Rough figures, taken from calculations and perturbed at random.

We report the approximate DFT-HSE06 pairing energy for Fermi level at the conduction band minimum (positive = bound) for a sodium-on-calcium substitution neighboring a lanthanum-on-calcium substitution in CaF2 (Fm-3m) (remark: the host may rearrange around La_Ca–Na_Ca(-2); the host may rearrange around La_Ca(-2); some electrons of La_Ca(-2) may be the host's own; a lower state of La_Ca(-2) may be missing) as -0.42 eV.
Within approximate DFT-r2SCAN, the highest TS energy among impurity hops for diffusion of the Ga_Si-V_Si complex in 4H-SiC (q=-1, unpaired electrons: 2) comes to about 3.3 eV.
The approximate DFT-HSE06 functional places the (+2/+1) level's depth below the conduction band minimum for a boron vacancy neighboring a carbon-on-nitrogen substitution in h-BN (P63/mmc) (remark: C_N–v_B(+2) can rearrange into a lower defect; C_N–v_B(+1) can rearrange into a lower defect; C_N–v_B can rearrange into a lower defect) at about 2.95 eV.
Using approximate DFT-HSE06, we find that the pairing energy for Fermi level at the conduction band minimum (positive = bound) for F on O's site next to Zn on In's site in bixbyite In2O3 (Ia-3) is 1.12 eV.
The approximate r2SCAN (Ansatz, on VASP's structure) value of the segregation energy ΔE_seg vs. bulk for Si-site C at the junction of amorphous Y0.33Si0.67 with Si (sample no. 2, layer 1, site no. 3, local environment: 2 Y, 3 Si) is about -0.08 eV.
Note that the approximate DFT-HSE06 pairing energy for Mg_In^{0} + N_O^{+4} ⇌ (Mg_In-N_O)^{+4} (positive = bound) for a nitrogen-on-oxygen substitution neighboring a magnesium-on-indium substitution in cubic In2O3 (remark: the host may rearrange around Mg_In–N_O(+4)) is about 2.59 eV.
For aluminum hopping between interstitial positions in tetragonal SnO (q=+3) (remark: The lowest form's or the saddle's largest moves, in the smaller cell and then in HSE06, add up to over 0.8 Å, so HSE06's value is less sure), the approximate DFT-r2SCAN upper bound for the barrier height of long-range 3-D migration is 2.71 eV.
What does approximate DFT-HSE06 give for the pairing energy for Fermi level at the valence band maximum (positive = bound) of Be on Ga's site next to Te on Sb's site in zinc-blende GaSb (F-43m)? 0.21 eV.
This section concerns P in place of As at the interface of In0.5Al0.5As on In0.5Ga0.5As(001) (1.44×10¹⁴ per cm²), whose E_seg (relative to bulk In0.5Al0.5As) in approximate DFT-HSE06 is about -0.06 eV.
If approximate r2SCAN+rVV10 with HSE06 band edges is used for a film of hexagonal titanium(10-11) on orthorhombic germanium monosulfide (100) (remark: this method failed a lab check: a barrier's change between two metals on one substrate), the resulting E_F − E_v at the interface is 0.1 eV.
[approximate DFT-r2SCAN] The solute–vacancy pair binding energy (negative = repulsive) for diffusion of the Sn_Ir-V_Ir complex in fcc Ir is 0.5 eV.
